AlIn<sub>3</sub>F<sub>6</sub> (Fmmm, orthorhombic), indium-on-aluminum antisite defect (In<sub>Al</sub>) by ML-DD-RSH-CAM (remark: further charges may be stable) → transition level above valence band (0/-1) 1.41 eV
indium phosphide (InP) (F-43m, cubic), cobalt on the indium site (Co<sub>In</sub>) by ML-DFT-HSE06 (remark: further charges may be stable) → transition level above valence band (0/-1) 0.17 eV
Fe<sub>2</sub>La<sub>2</sub>BaO<sub>7</sub> (P4<sub>2</sub>/mnm, tetragonal), nitrogen on the oxygen site (N<sub>O</sub>) by ML-r2SCAN with HSE06 band edges (remark: further charges may be stable) → transition level above valence band (0/-1) 1.47 eV
CuYOSe (P4/nmm, tetragonal), zirconium on the yttrium site (Zr<sub>Y</sub>) by ML-DFT-HSE06 (remark: further charges may be stable) → transition level above valence band (0/-1) 2.07 eV
AlAgCs<sub>2</sub>F<sub>6</sub> (P-1, triclinic), selenium on the fluorine site (Se<sub>F</sub>) by ML-r2SCAN with HSE06 band edges (remark: further charges may be stable) → transition level above valence band (0/-1) 2.58 eV
Ca<sub>10</sub>Ge<sub>3</sub>C<sub>3</sub>O<sub>22</sub> (Pm, monoclinic), interstitial oxygen (O<sub>i</sub>) by ML-DFT-HSE06 (remark: further charges may be stable) → transition level above valence band (0/-1) 2.07 eV
Mg2In4Te6Se3S8 (P3m1), N on S's site by ML-DD-RSH-CAM (remark: further charges may be stable) → transition level above valence band (0/-1) 0.17 eV
Sn<sub>7</sub>Ti<sub>3</sub>O<sub>20</sub> (Cmmm, orthorhombic), antimony on the tin site (Sb<sub>Sn</sub>) by ML-r2SCAN with HSE06 band edges (remark: further charges may be stable) → transition level above valence band (0/-1) 3.60 eV
yttrium tantalate (YTaO<sub>4</sub>) (P2/c, monoclinic), yttrium-on-tantalum antisite defect (Y<sub>Ta</sub>) by ML-DFT-HSE06 (remark: further charges may be stable) → transition level above valence band (0/-1) 0.97 eV
Be2Sn2As3P (C2), Pm on Sn's site by ML-DFT-HSE06 (remark: further charges may be stable; 4f levels left out) → transition level above valence band (0/-1) 0.03 eV
In<sub>2</sub>CaP<sub>2</sub> (P6<sub>3</sub>/mmc, hexagonal), tellurium on the phosphorus site (Te<sub>P</sub>) by ML-DFT-HSE06 (remark: further charges may be stable) → transition level above valence band (0/-1) 1.02 eV
GaZnSbSe (R3m, rhombohedral), magnesium on the gallium site (Mg<sub>Ga</sub>) by ML-r2SCAN+rVV10 with HSE06 band edges (remark: further charges may be stable) → transition level above valence band (0/-1) 0.01 eV
InAl3N4 (P-43m), In vacancy by ML-r2SCAN with HSE06 band edges (remark: further charges may be stable) → transition level above valence band (0/-1) 1.91 eV
Sn<sub>2</sub>BeMgP<sub>4</sub> (I-4, tetragonal), germanium on the phosphorus site (Ge<sub>P</sub>) by ML-DFT-HSE06 (remark: further charges may be stable) → transition level above valence band (0/-1) 0.77 eV
Sn<sub>2</sub>Ca<sub>5</sub>As<sub>6</sub> (Pbam, orthorhombic), aluminum on the tin site (Al<sub>Sn</sub>) by ML-r2SCAN+rVV10 with HSE06 band edges (remark: further charges may be stable) → transition level above valence band (0/-1) 0.00 eV
Zn<sub>4</sub>CdO<sub>5</sub> (I-4m2, tetragonal), lithium on the cadmium site (Li<sub>Cd</sub>) by ML-DFT-HSE06 (remark: further charges may be stable) → transition level above valence band (0/-1) 0.18 eV
chalcopyrite AlGaN<sub>2</sub>, manganese on the aluminum site (Mn<sub>Al</sub>) by ML-DFT-HSE06 (remark: further charges may be stable) → transition level above valence band (0/-1) 2.12 eV
potassium hexafluorotantalate (KTaF<sub>6</sub>) (R-3m, rhombohedral), tungsten on the tantalum site (W<sub>Ta</sub>) by ML-DFT-HSE06 (remark: further charges may be stable) → transition level above valence band (0/-1) 6.75 eV
zirconia (ZrO<sub>2</sub>) (Pbca, orthorhombic), iridium on the zirconium site (Ir<sub>Zr</sub>) by ML-r2SCAN with HSE06 band edges (remark: further charges may be stable) → transition level above valence band (0/-1) 2.45 eV
zinc metaphosphate (ZnP<sub>2</sub>O<sub>6</sub>) (C2/c, monoclinic), iron on the zinc site (Fe<sub>Zn</sub>) by ML-r2SCAN with HSE06 band edges (remark: further charges may be stable) → transition level above valence band (0/-1) 6.10 eV
Ca<sub>6</sub>Sb<sub>2</sub>AsP (P2<sub>1</sub>/c, monoclinic), lithium on the calcium site (Li<sub>Ca</sub>) by ML-r2SCAN+rVV10 with HSE06 band edges (remark: further charges may be stable) → transition level above valence band (0/-1) 0.27 eV
ZnHgSe<sub>2</sub> (I-42d, tetragonal), zinc vacancy (V<sub>Zn</sub>) by ML-DFT-HSE06 (remark: further charges may be stable) → transition level above valence band (0/-1) 0.37 eV
Rb2Pd3S4 (Fddd), Rb vacancy by ML-r2SCAN+rVV10 with HSE06 band edges (remark: further charges may be stable) → transition level above valence band (0/-1) 0.36 eV
Ca<sub>3</sub>BaGe<sub>2</sub> (Pmc2<sub>1</sub>, orthorhombic), boron on the germanium site (B<sub>Ge</sub>) by ML-r2SCAN with HSE06 band edges (remark: further charges may be stable) → transition level above valence band (0/-1) 0.46 eV